ML-r2SCAN+rVV10 predicts that Te2SeO7 (Pmn21) (at 300 K) has a κL (isotopically pure) of 1.7 W/m-K.
ML-r2SCAN+rVV10 predicts that tetragonal Ga5Rb2KSb2S12 (I-4m2, no. 119) (temperature: 300) has a lattice contribution to the thermal conductivity at 300 K (directional average, single isotope per element, r2SCAN + BTE) of 0.6 W/m-K.
ML-r²SCAN gives tetragonal Ga6Zn3Na8Se14S2 (I-4, no. 82) (temperature: 300) a lattice contribution to the thermal conductivity at 300 K (directional average, single isotope per element, r2SCAN + BTE) of 0.9 W/m-K.
ML-r2SCAN+rVV10 gives Ca2La3MnAu3Se9 (Pmc21) (at 300 K) a κL (isotopically pure) of 0.6 W/m-K.
ML-r2SCAN+rVV10 predicts that monoclinic VBaSe4 (Pc, no. 7) (temperature: 300) has a lattice contribution to the thermal conductivity at 300 K (directional average, single isotope per element, r2SCAN + BTE) of 0.6 W/m-K.
ML-r²SCAN predicts that tetragonal BeHgSr2Se4 (I-42m, no. 121) has a lattice contribution to the thermal conductivity at 300 K (directional average, single isotope per element, r2SCAN + BTE) of 0.8 W/m-K.
ML-r²SCAN predicts that tetragonal BeZn3O4 (I-42m, no. 121) (at a temperature of 300 K) has a κL (isotopically pure) of 25 W/m-K.
ML-r²SCAN gives tetragonal Ta4KCsO11 (I-42d, no. 122) (at a temperature of 300 K) a κL (isotopically pure) of 1.9 W/m-K.
ML-r²SCAN gives Bi2Pt2S4O19 (C2/m) (at 300 K) a κL (isotopically pure) of 1.3 W/m-K.
ML-r²SCAN gives hexagonal Nb7BiO19 (P-6c2, no. 188) a lattice contribution to the thermal conductivity at 300 K (directional average, single isotope per element, r2SCAN + BTE) of 1.4 W/m-K.
ML-r2SCAN+U predicts that kieserite-type NiSeO4·H2O (at a temperature of 300 K) has a κL (isotopically pure) of 4 W/m-K.
ML-r²SCAN predicts that orthorhombic SnHg2TeS2 (Imm2, no. 44) has a lattice contribution to the thermal conductivity at 300 K (directional average, single isotope per element, r2SCAN + BTE) of 0.5 W/m-K.
ML-r²SCAN predicts that Mg2NbN3 (C2/m) (temperature: 300) has a lattice contribution to the thermal conductivity at 300 K (directional average, single isotope per element, r2SCAN + BTE) of 10 W/m-K.
ML-r2SCAN+U predicts that Ba3Ga2Ni3Sb2O14 (P63/mmc) (at 300 K) has a κL (isotopically pure) of 4 W/m-K.
ML-r²SCAN gives tetragonal AlCuSi2As4 (I-42m, no. 121) (temperature: 300) a lattice contribution to the thermal conductivity at 300 K (directional average, single isotope per element, r2SCAN + BTE) of 33 W/m-K.
ML-r2SCAN+U predicts that orthorhombic YInCoO4 (Imma, no. 74) (at a temperature of 300 K) has a κL (isotopically pure) of 13 W/m-K.
ML-r²SCAN predicts that tetragonal ZrNiN2 (I4_1/amd, no. 141) (at a temperature of 300 K) has a κL (isotopically pure) of 11 W/m-K.
ML-r²SCAN gives cubic TiAlLaSrO6 (F-43m, no. 216) (temperature: 300) a lattice contribution to the thermal conductivity at 300 K (directional average, single isotope per element, r2SCAN + BTE) of 7 W/m-K.
ML-r²SCAN predicts that monoclinic PtHgP2O7 (C2/c, no. 15) (at a temperature of 300 K) has a κL (isotopically pure) of 1.7 W/m-K.
ML-r²SCAN gives orthorhombic WNbBa2N5 (Cmc2_1, no. 36) (at a temperature of 300 K) a κL (isotopically pure) of 3 W/m-K.
ML-r²SCAN predicts that monoclinic Hg3Tl2CaSe3S2 (P2/c, no. 13) has a lattice contribution to the thermal conductivity at 300 K (directional average, single isotope per element, r2SCAN + BTE) of 0.4 W/m-K.
ML-r2SCAN+rVV10 predicts that tetragonal AlPaBr3Cl5 (I-4, no. 82) has a lattice contribution to the thermal conductivity at 300 K (directional average, single isotope per element, r2SCAN + BTE) of 0.4 W/m-K.
ML-r²SCAN gives cubic HfCaN2 (Fd-3m, no. 227) (at a temperature of 300 K) a κL (isotopically pure) of 10 W/m-K.
ML-r2SCAN+rVV10 gives hexagonal Ru2AgLa6Cl17 (P-6c2, no. 188) (at a temperature of 300 K) a κL (isotopically pure) of 0.7 W/m-K.
ML-r²SCAN gives triclinic Ca5Si4P8N2 (P1, no. 1) (at a temperature of 300 K) a κL (isotopically pure) of 2.1 W/m-K.
ML-r2SCAN+rVV10 gives orthorhombic ordered Ga0.5Al0.5PS4 (P222, no. 16) a lattice contribution to the thermal conductivity at 300 K (directional average, single isotope per element, r2SCAN + BTE) of 2.2 W/m-K.
ML-r2SCAN+U gives tetragonal CrOF3 (P4_1, no. 76) (at a temperature of 300 K) a κL (isotopically pure) of 1.5 W/m-K.
ML-r2SCAN+U predicts that orthorhombic Ni4SrO5 (Immm, no. 71) (at a temperature of 300 K) has a κL (isotopically pure) of 7 W/m-K.
ML-r2SCAN+rVV10 gives TaCoCu3TeS2O2 (R3c) a lattice contribution to the thermal conductivity at 300 K (directional average, single isotope per element, r2SCAN + BTE) of 2.6 W/m-K.
ML-r2SCAN+rVV10 gives triclinic GeSeS (P-1, no. 2) a lattice contribution to the thermal conductivity at 300 K (directional average, single isotope per element, r2SCAN + BTE) of 3.1 W/m-K.
ML-r2SCAN+U+rVV10 gives rhombohedral ScBr3 (R-3, no. 148) (at a temperature of 300 K) a κL (isotopically pure) of 1.8 W/m-K.
ML-r²SCAN gives C10H19NO (I41/a) (at 300 K) a κL (isotopically pure) of 1.5 W/m-K.